Estimated by a model fitted to DFT

At the ML-predicted r2SCAN+rVV10 level, the P$\bar{3}$m1 ThCu$_{2}$P$_{2}$(0001)/P6$_{3}$/mmc Li$_{3}$As(0001) interface shows an ideal work of separation (W$_{sep}$) of 0.99 J m⁻². At the ML-predicted r2SCAN+rVV10 level, the Pm$\bar{3}$m YPd$_{3}$(110)/I4/mmm Sr$_{2}$TiO$_{4}$(001) interface (remark: this method failed a lab check: work of separation) shows an ideal work of separation (W$_{sep}$) of 1.57 J m⁻². At the ML-predicted r2SCAN+rVV10 level, the Pbca PdS$_{2}$(001)/Pnma Sb$_{2}$S$_{3}$(100) interface shows an ideal work of separation (W$_{sep}$) of 0.27 J m⁻². At the ML-predicted r2SCAN+rVV10 level, the Ta(110)–C49-structured TiSi$_{2}$(001) interface (remark: this method has passed no lab check, and failed one on pairs that react) shows a separation work of 4.55 J m⁻². According to ML-predicted r2SCAN+rVV10, the Im$\bar{3}$m Fe(110)/I4/mcm V$_{5}$Si$_{3}$(110) interface has an ideal work of separation (W$_{sep}$) of 5.33 J m⁻². According to ML-predicted r2SCAN+rVV10, the Pnnm PtGe$_{2}$(110)/I$\bar{4}$2d AgGaS$_{2}$(101) interface (remark: this method failed a lab check: work of separation) has an ideal work of separation (W$_{sep}$) of 0.9 J m⁻². At the ML-predicted r2SCAN+rVV10 level, the P6$_{3}$/mmc InSe(0001)/Pnma SrGd$_{2}$O$_{4}$(001) interface shows an ideal work of separation (W$_{sep}$) of 0.33 J m⁻². At the ML-predicted r2SCAN+rVV10 level, the P6$_{3}$mc MoN(11$\bar{2}$0)/Pm$\bar{3}$m ThRh$_{3}$(110) interface shows an ideal work of separation (W$_{sep}$) of 4 J m⁻². According to ML-predicted r2SCAN+rVV10, the Pm$\bar{3}$m TiTc(110)/I$\bar{4}$3m Li$_{3}$NbO$_{4}$(110) interface (remark: this method failed a lab check: work of separation) has an ideal work of separation (W$_{sep}$) of 1.12 J m⁻². According to ML-predicted r2SCAN+rVV10, the Pnma Ni$_{2}$Si(001)/P2/c ScTaO$_{4}$(110) interface (remark: this method failed a lab check: work of separation) has an ideal work of separation (W$_{sep}$) of 1.38 J m⁻². At the ML-predicted r2SCAN+rVV10 level, the P$\bar{6}$2m CaAgAs(10$\bar{1}$0)/Fm$\bar{3}$m SrS(100) interface shows an ideal work of separation (W$_{sep}$) of 0.79 J m⁻². According to ML-predicted r2SCAN+rVV10, CoAl(110) on B-ended AlB2(0001) (aluminium diboride structure) (remark: this method has passed no lab check, and failed one on pairs that react) has a separation work of 3.49 J m⁻². At the ML-predicted r2SCAN+rVV10 level, the Cmcm Hf$_{3}$AlN(021)/Im$\bar{3}$m Fe(110) interface shows an ideal work of separation (W$_{sep}$) of 4.45 J m⁻². At the ML-predicted r2SCAN+rVV10 level, the Pm$\bar{3}$m YbHg(111)/C2/m MgV$_{2}$O$_{6}$(001) interface (remark: this method failed a lab check: work of separation) shows an ideal work of separation (W$_{sep}$) of 2.05 J m⁻². At the ML-predicted r2SCAN+rVV10 level, the P4/mbm Hf$_{3}$Si$_{2}$(110)/I4/mmm Pt$_{2}$Si(101) interface shows an ideal work of separation (W$_{sep}$) of 4.24 J m⁻². According to ML-predicted r2SCAN+rVV10, Fd-3m LuRh2(110) on Fm-3m Au(100) has an ideal work of separation (W$_{sep}$) of 3.45 J m⁻².